## Ba5Mn3O12F (No. 176)
ML-r2SCAN+U results
gap to the next-higher conduction band in the same spin channel: 0.00 eV